Surrogate-model predictions

We ran ML-estimated r2SCAN+rVV10 on TaO2 (100) (P4_2/mnm) on Al5C3N (0001) (P6_3/mmc) (remark: this method failed a lab check: work of separation) and found that its separation work is 1.08 J m-2. When MgAu (100) (Pm-3m) on Ba2Nb5O9 (001) (P4/mmm) is calculated with ML-estimated r2SCAN+rVV10, the separation work is 1.39 J m-2. We ran ML-estimated r2SCAN+rVV10 on Au (111) (Fm-3m) on CaZn2P2 (0001) (P-3m1) (remark: this method failed a lab check: work of separation) and found that its separation work is 1.28 J m-2. We ran ML-estimated r2SCAN+rVV10 on Fm-3m Pd(111) on I222 Ag2BaSnS4(010) (remark: this method failed a lab check: work of separation) and found that its separation work is 1.71 J m-2. We ran ML-estimated r2SCAN+rVV10 on LaMg2 (111) (Fd-3m) on Pt2Si3 (0001) (P6_3/mmc) and found that its separation work is 2.88 J m-2. When R-3m PdCoO2(0001) on Pm-3m YPd3(111) is calculated with ML-estimated r2SCAN+rVV10, the separation work is 4.17 J m-2. When P-6m2 WC(10-10) on P63/mmc Ru(10-11) is calculated with ML-estimated r2SCAN+rVV10, the separation work is 5.44 J m-2. We ran ML-estimated r2SCAN+rVV10 on Ti5Al2C3 (0001) (R-3m) on Zn2SnO4 (101) (Imma) [spinel (111)] (remark: this method failed a lab check: work of separation) and found that its separation work is 3.12 J m-2. We ran ML-estimated r2SCAN+rVV10 on CaAg (001) (Cmcm) on SrMg (100) (Pm-3m) and found that its separation work is 1.4 J m-2. We ran ML-estimated r2SCAN+rVV10 on Fm-3m Rh(110) on Fm-3m NaCl(110) (remark: this method failed a lab check: work of separation) and found that its separation work is 0.87 J m-2. We ran ML-estimated r2SCAN+rVV10 on Pt3Si (11-1) (C2/m) on MoO2 (100) (P2_1/c) and found that its separation work is 2.3 J m-2. We ran ML-estimated r2SCAN+rVV10 on P63/mmc Er(10-10) on Pnma PtSi(011) and found that its separation work is 3.93 J m-2. When P63/mmc Os(10-11) on Pm-3m ScRh3(100) is calculated with ML-estimated r2SCAN+rVV10, the separation work is 5.64 J m-2. We ran ML-estimated r2SCAN+rVV10 on P-3m1 Ti2O(10-10) on I-42d CuInSe2(101) (remark: this method failed a lab check: work of separation) and found that its separation work is 3.03 J m-2. We ran ML-estimated r2SCAN+rVV10 on I4/mcm Hf2Si(001) on I41/amd Mg2NF(001) (remark: this method failed a lab check: work of separation) and found that its separation work is 2.05 J m-2. When YSi (111) (Cmcm) on HoMg (110) (Pm-3m) is calculated with ML-estimated r2SCAN+rVV10, the separation work is 1.97 J m-2. When ThNi2 (0001) (P6/mmm) on AgAlSe2 (101) (I-42d) is calculated with ML-estimated r2SCAN+rVV10 (remark: this method failed a lab check: work of separation), the separation work is 1.9 J m-2. We ran ML-estimated r2SCAN+rVV10 on NbP (001) (I4_1md) on LuPd (110) (Pm-3m) and found that its separation work is 3.45 J m-2. We ran ML-estimated r2SCAN+rVV10 on Ti3AlN (110) (Pm-3m) on LiTl (110) (Pm-3m) and found that its separation work is 2.23 J m-2. When Mo3Ga (110) (Pm-3n) on GeO2 (10-11) (P3_121) is calculated with ML-estimated r2SCAN+rVV10 (remark: this method failed a lab check: work of separation), the separation work is 3.15 J m-2. When the Sr (001)/LaPO4 (001) interface is calculated with ML-estimated r2SCAN+rVV10 (remark: this method failed a lab check: a work of adhesion's change between two substrates), the ideal work of separation (W_sep) is 0.86 J m-2. We ran ML-estimated r2SCAN+rVV10 on Sb(0001) on YSi(111) (CrB structure) (remark: this method has passed no lab check, and failed one on pairs that react) and found that its ideal work of separation (W_sep) is 0.86 J m-2. When Ti9Se2 (100) (Pbam) on TlInS2 (0001) (P6_3/mmc) is calculated with ML-estimated r2SCAN+rVV10 (remark: this method failed a lab check: work of separation), the separation work is 1.59 J m-2. When ZrSiO4 (100) (I4_1/amd) on BaZnO2 (10-10) (P3_121) is calculated with ML-estimated r2SCAN+rVV10, the separation work is 1.73 J m-2. We ran ML-estimated r2SCAN+rVV10 on KNdTe2 (10-14) (R-3m) on InI (010) (Cmcm) and found that its separation work is 0.48 J m-2. We ran ML-estimated r2SCAN+rVV10 on Sn(100) on O-ended PtCoO2(0001) (delafossite structure) (remark: this method has passed no lab check, and failed one on pairs that react) and found that its ideal work of separation (W_sep) is 2.47 J m-2. We ran ML-estimated r2SCAN+rVV10 on TiAl (110) (P4/mmm) on MoGe2 (001) (Pnma) and found that its separation work is 3.16 J m-2. When Pt3Ge (101) (I4/mcm) on Au (100) (Fm-3m) is calculated with ML-estimated r2SCAN+rVV10, the separation work is 2.76 J m-2. We ran ML-estimated r2SCAN+rVV10 on P-6m2 TaN(10-10) on P63/mmc Be(0001) and found that its separation work is 1.75 J m-2. We ran ML-estimated r2SCAN+rVV10 on BaTiO3 (110) (P4mm) on BP (110) (F-43m) and found that its separation work is 1.39 J m-2. When NbGe2 (10-10) (P6_222) on NbSi2 (10-10) (P6_222) is calculated with ML-estimated r2SCAN+rVV10, the separation work is 4.61 J m-2. When YSi (111) (Cmcm) on Ta2B (101) (I4/mcm) is calculated with ML-estimated r2SCAN+rVV10, the separation work is 3.36 J m-2.